Estimates from a network trained on simulations for materials that may not exist (not calculations)

Crystal, Space group, System, Functional, Remark, Result
Cd2Ge2AsP3, C2, Vac(Ge) center, ML-HSE, further charges may be stable, E(0/+) - E_VBM 0.3 eV
Pd2Co2O7, Fd-3m, "(Pd_Co + Co_Pd) defect complex, charge: 0", ML-r²SCAN+U, -, formation energy of a close antisite pair 1.1 eV